crystal & space group & system & theory & remark & result \\
\hline
CaK2SiN2O7 (110) surface & P1, #1 & - & ML-r²SCAN & - & specific surface energy 0.31 J m-2 \\
Y4Nd8Te9As3 & P4/mmm, #123 & - & ML-r²SCAN & - & B_0 64 GPa \\
amorphous Ga0.6Al0.4O1.5/SiGe interface & - & - & ML-r2SCAN with hybrid band edges & a learned potential made the glass; this method failed a lab check & conduction band offset (CBO, Ga0.6Al0.4O1.5 relative to SiGe) 0.38 eV \\
monolayer TiS3 on Re(10-10) & - & - & ML-r2SCAN+rVV10 with HSE06 band edges & this method failed a lab check & electron injection barrier 0.07 eV \\
Mn4PbO9 & Cmc2_1, #36 & - & ML-r²SCAN & - & electronic part of the relative permittivity at the r²SCAN level 7.07 \\
Fm-3m HfO2(110) on P21/m ZrSe3(001) & - & - & ML-r2SCAN+rVV10 & this method failed a lab check & W_sep 0.53 J m-2 \\
cubic VTc(100)/orthorhombic Ca3AsN(100), lattice match 4 & - & - & ML-r2SCAN+rVV10 with HSE06 band edges & this method failed a lab check & electron injection barrier 0.60 eV \\
NbON & I4_1md, #109 & - & ML-r2SCAN+rVV10 & - & formation energy -1.91 eV per atom \\
Hf4GaC3 & P63/mmc & (0001) surface & ML-r²SCAN & - & r2SCAN-calculated oxygen adsorption energy ΔE_O -3.64 eV \\
La2CaTe4 & I-42d, #122 & - & ML-r²SCAN & - & static dielectric constant 23.2 \\
Y6P2Sb3S (110) surface & C2/m, #12 & - & ML-r2SCAN+rVV10 & - & work function Φ 3.69 eV \\
Cu3Au(111) on AlN(11−20) (wurtzite structure) & - & - & ML-r2SCAN+rVV10 with HSE06 band edges & - & electron injection barrier 3.10 eV \\